Neural-network predictions (not calculations)

B2BiSb (I-42d), hydrogen interstitial defect, under the most favorable growth conditions for the defect; ML-r²SCAN+rVV10 with HSE06 band edges (remark: further charges may be stable); formation energy with Fermi level in mid gap: 1.80 eV
Cd4SiSn2GeP8 (P-1), Si on Sn's site, in the growth that favours it most; ML-r²SCAN with HSE06 band edges (remark: further charges may be stable); formation energy with Fermi level in mid gap: 0.08 eV
chalcopyrite-ordered Ga2SbAs, tungsten substitutional on gallium, under the most favorable growth conditions for the defect; ML-r²SCAN+rVV10 with HSE06 band edges (remark: further charges may be stable); formation energy with Fermi level in mid gap: 3.19 eV
HgZn3Se4 (Pmn21), Co on Zn's site; an ML model of the study of a defect (r²SCAN+rVV10, against HSE06's band edges, with one trapped carrier's self-interaction removed) (remark: further charges may be stable); defect's formation energy in mid-gap, under the growth that favours it: 0.14 eV
zinc orthosilicate (Zn2SiO4) (Pnma), fluorine substitutional on oxygen, under the most favorable growth conditions for the defect; ML-r²SCAN with HSE06 band edges (remark: further charges may be stable); formation energy with Fermi level in mid gap: -0.07 eV
ZrScF7 (I4/mmm), nitrogen substitutional on fluorine, under the most favorable growth conditions for the defect; ML-r²SCAN with HSE06 band edges (remark: further charges may be stable); formation energy with Fermi level in mid gap: 2.84 eV
Cd3SeS2 (Fdd2), vanadium substitutional on cadmium, under the most favorable growth conditions for the defect; ML-r²SCAN+rVV10 with HSE06 band edges (remark: further charges may be stable); formation energy with Fermi level in mid gap: 0.71 eV
silver tetrathioarsenate (Ag3AsS4) (Pmn21), copper interstitial defect; an ML model of the study of a defect (r²SCAN, against HSE06's band edges) (remark: further charges may be stable); defect's formation energy in mid-gap, under the growth that favours it: 0.85 eV